## Bi3Zr on a HfO2 substrate, with 2 O/nm² at the interface
ML-r²SCAN results
remark: a learned potential made the glass; this method failed a lab check
effective work function: 4.08 eV

## CoMn on an Al2O3 substrate
ML-r²SCAN results
remark: a learned potential made the glass; this method failed a lab check
effective work function: 4.32 eV

## largely disordered Nb3W on a ZrO2 substrate, with 7 O/nm² at the interface
ML-r²SCAN results
remark: a learned potential made the glass; this method failed a lab check
effective work function: 4.01 eV

## crystalline MoRe on a ZrO2 substrate
ML-r²SCAN results
remark: a learned potential made the glass; this method failed a lab check
effective work function: 4.11 eV